Estimates, from a fitted model

For each compound: ML-estimated volume per atom V₀ [Å³]; ML-estimated tensile modulus [gigapascals]; ML-estimated highest zone-center phonon frequency [cm⁻¹]; ML-estimated bulk modulus B [GPa]; ML-estimated thermal conductivity k [W/(cm K)]
Pr5Ni6Mg11 is 21.8 52 280 51 0.16
Rb3NaMnI6 is 42.4 15.6 160 12.9 0.0050
H4Si6SNBrO2 is 17.79 30.4 2300 18.6 0.026
Rb3P5O14 is 15.56 46.1 1300 30.0 0.016
Li3TbSi3H2O10 is 10.77 101 1700 69 0.018
Sr2CoMnO5 is 12.72 146 680 124 0.021
Si2BiRu2 is 16.64 178 460 136 0.17
C5BrClO5 is 15.55 14.4 2100 10.5 0.025
KSnH2Si2O5F is 14.14 50 2000 32.4 0.014
InH8C4Br3O is 14.69 11.5 3200 9.0 0.012
SnH3PO5 is 11.59 40.1 2700 25.9 0.015
Cmcm SrZnSi2O6 is 12.08 136 1100 98 0.027
Ba2Y2O5 is 17.55 129 610 101 0.019
PrTe2O9 is 13.32 134 870 90 0.031
Ce2Sn3Ni is 25.0 95 200 73 0.027
CsDySe2 is 32.1 58 180 39.2 0.016
CaTi2ZnO6 is 10.95 207 780 160 0.023
Ba2CaO12Y6 is 15.09 162 650 120 0.019
Ba2VCl5O17 is 15.09 29.4 1100 24.7 0.012
MnFeTi2Se6 is 20.6 66 290 49.9 0.014
H6SeI4 is 24.3 9.4 2200 7.7 0.011
In6AsH5N2O2 is 15.86 51 1700 39.8 0.026
Ca2MnFeO5 is 12.12 148 720 133 0.043
Li3Eu3AlCl15 is 24.1 29.3 380 27.7 0.012
Li8H16Ce2N8Pd is 9.06 67 2500 37.1 0.028
Pm-3m CeNi0.03Ir0.97 is 21.6 75 170 110 0.067
RbBa4Sb3O12 is 15.62 127 780 101 0.018
Ba2IrPtS8 is 23.0 59 420 48.1 0.023
Ru3C8O8 is 16.02 26.4 1900 16.1 0.059
P2_1/c CrP2NO7 is 13.86 74 1500 39.8 0.032
BaMgCO3F2 is 12.50 85 1500 63 0.025
Al0.12Ga0.38In0.5P0.9Sb0.1 is 23.5 97 420 75 0.054